Machine-learning estimates, not calculations

According to ML-predicted r2SCAN+rVV10, Mo₂N(101) grown on cubic TaN(100) has a work per unit area to separate the interface into two free surfaces of 4 J m⁻².
According to ML-predicted r2SCAN+rVV10, Pd(100) grown on Cu₂CdSnS₄(001) (remark: this method failed a lab check: work of separation) has a work per unit area to separate the interface into two free surfaces of 1.6 J m⁻².
At the ML-predicted r2SCAN+rVV10 level, Fm-3m Ca(111) on Fm-3m Ba2MgWO6(111) (remark: this method failed a lab check: work of separation) shows a work per unit area to separate the interface into two free surfaces of 1.8 J m⁻².
At the ML-predicted r2SCAN+rVV10 level, the interface between Ce(001) and MgWO₄(1̄11) (remark: this method failed a lab check: a work of adhesion's change between two substrates) shows a reversible work per unit area to separate the interface into two free surfaces of 2.2 J m⁻².
At the ML-predicted r2SCAN+rVV10 level, ScNbO₄(010) grown on CdAs₂O₆(101̄0) shows a work per unit area to separate the interface into two free surfaces of 1 J m⁻².
According to ML-predicted r2SCAN+rVV10, Hf₅Si₃(101̄1) grown on body-centered cubic W(111) has a work per unit area to separate the interface into two free surfaces of 4.5 J m⁻².
According to ML-predicted r2SCAN+rVV10, Ta₅Si₃(101) grown on W₅Si₃(101) has a work per unit area to separate the interface into two free surfaces of 5.4 J m⁻².
At the ML-predicted r2SCAN+rVV10 level, NbO(100) grown on V₃B₂(110) shows a work per unit area to separate the interface into two free surfaces of 4.9 J m⁻².
At the ML-predicted r2SCAN+rVV10 level, LiTl(100) grown on CaCd₂Sb₂(101̄1) (remark: this method failed a lab check: work of separation) shows a work per unit area to separate the interface into two free surfaces of 0.8 J m⁻².
At the ML-predicted r2SCAN+rVV10 level, AlTi₄N₃(0001) grown on ZnO(0001)A (remark: this method failed a lab check: work of separation) shows a work per unit area to separate the interface into two free surfaces of 4.7 J m⁻².
At the ML-predicted r2SCAN+rVV10 level, Pm-3n Mo3Si(111) on Pnnm Ti2Se(110) shows a work per unit area to separate the interface into two free surfaces of 4.2 J m⁻².
According to ML-predicted r2SCAN+rVV10, NdSb(100) grown on AlTi₄N₃(0001) has a work per unit area to separate the interface into two free surfaces of 2.4 J m⁻².
According to ML-predicted r2SCAN+rVV10, Sc₃InN(100) grown on V₃Si(100) has a work per unit area to separate the interface into two free surfaces of 3.9 J m⁻².
At the ML-predicted r2SCAN+rVV10 level, HoRh(100) grown on Pt₂Si₃(0001) shows a work per unit area to separate the interface into two free surfaces of 4.3 J m⁻².
At the ML-predicted r2SCAN+rVV10 level, Pm-3m Cu3Au(111) on P63/mmc Ti2GaN(10-11) shows a work per unit area to separate the interface into two free surfaces of 2.5 J m⁻².
According to ML-predicted r2SCAN+rVV10, BaTe₂(100) grown on PbTe(100) has a work per unit area to separate the interface into two free surfaces of 0.5 J m⁻².